RbGeO2 (#2) by ML-HSE06 → predicted E_gap 4.47 eV